Estimates for ideal, clean interfaces

ML-predicted r2SCAN+rVV10 run on Cmcm FeAl₆ (100)/P6₃/mmc WSe₂ (0001) (remark: this method failed a lab check: work of separation) finished: work of separation = 0.5 J/m²
ML-predicted r2SCAN+rVV10 run on Pm3̄m ScAl₃ (111)/R3̄ CaSnO₃ (0001) (remark: this method failed a lab check: work of separation) finished: work of separation = 1.3 J/m²
ML-predicted r2SCAN+rVV10 run on Immm Nb₃B₄ (001)/Immm V₃B₄ (110) finished: work of separation = 4.3 J/m²
ML-predicted r2SCAN+rVV10 run on Ag (111) on a N-terminated ε-TaN-structured TaN (112̄1) substrate (remark: this method has passed no lab check, and failed one on pairs that react) finished: work of separation = 1.6 J/m²